At the ML-r2SCAN level, InYSi (space group Cmcm, orthorhombic) shows an optical absorption per unit volume of a small spherical particle in water between 400 and 700 nm of 13.6 μm²/μm³.
According to ML-r2SCAN, OsReC (space group P63mc, hexagonal) has an optical absorption per unit volume of a small spherical particle in water between 400 and 700 nm of 7.78 μm²/μm³.